Estimated by a model fitted to DFT

{"compound": "alpha-quartz SiO2", "space_group": "P3221", "system": "Sn on Si's site next to Y on Si's site", "method": "ML-HSE", "remark": "shallow levels aren't counted", "(+/0) donor level below the conduction band [eV]": 6.71}